compound  symmetry  theory  R(450 nm) [%]
Nb5MoC6  Cmcm  ML-r2SCAN meta-GGA  42.9
orthorhombic Hg2CdMg6  Pnma  ML-r2SCAN meta-GGA  82.4
Ba6Ga3Ge2Ir3  Pbam  ML-r2SCAN meta-GGA  42.5
orthorhombic Au8Pd12Fe3Zn7N7  Pmmm  ML-r2SCAN meta-GGA  48.9
Zr3Sc3P2O2  P4/mnc  ML-r2SCAN meta-GGA  42.5
monoclinic Ni3Ga2Zn3Y3  Pm  ML-r2SCAN meta-GGA  53.0
monoclinic Bi2In2Au7Pd  C2/m  ML-r2SCAN meta-GGA  65.6
Au3InAs2  Cmcm  ML-r2SCAN meta-GGA  57.4
Mg2Fe2CuPb  C2/c  ML-r2SCAN meta-GGA  56.2
monoclinic Cu2IrMg3  P2/m  ML-r2SCAN meta-GGA  62.2
orthorhombic TaPdNiTi  Cmmm  ML-r2SCAN meta-GGA  51.3
Co10AlB3  Fm-3m  ML-r2SCAN meta-GGA  53.3
orthorhombic AlSnHf6  Amm2  ML-r2SCAN meta-GGA  51.6
cubic IrGa3O  Pm-3m  ML-r2SCAN meta-GGA  40.3
Ta5Zr  C2/m  ML-r2SCAN meta-GGA  41.8
orthorhombic ZrSc4Sb5  Immm  ML-r2SCAN+rVV10  44.3
tetragonal SrYB12  P4/mmm  ML-r2SCAN meta-GGA  28.5
triclinic NiMn3Al2  P1  ML-r2SCAN meta-GGA  51.9
monoclinic CaAl6Ba  C2/m  ML-r2SCAN meta-GGA  62.2
Pr10Tl6BRu3  Pm  ML-r2SCAN meta-GGA  51.6
Sr2Zn3Ga4Sn  Amm2  ML-r2SCAN meta-GGA  59.7
Y2In9Ge  P4/mmm  ML-r2SCAN meta-GGA  76.4
tetragonal Ni2Rh2Sb  P4/mbm  ML-r2SCAN meta-GGA  56.4
Zr5Cu4Si2Ni3  Pmmm  ML-r2SCAN meta-GGA  49.8
tetragonal Ga3IrSr2Sb4  P-4m2  ML-r2SCAN meta-GGA  50.3
tetragonal Ga4Cu4Ba  I4/m  ML-r2SCAN meta-GGA  61.2
monoclinic PdMg2Sr2  C2/c  ML-r2SCAN meta-GGA  54.5
hexagonal BaSc2C  P63/mmc  ML-r2SCAN meta-GGA  36.8
orthorhombic AuNb8  Fmmm  ML-r2SCAN meta-GGA  56.1
tetragonal Bi4Ir3NiSr2  P-4m2  ML-r2SCAN meta-GGA  37.9
cubic SnCr4AgSe8  F-43m  ML-r2SCAN meta-GGA  35.2
rhombohedral AlY8Sb3Se4  R-3m  ML-r2SCAN+rVV10  31.5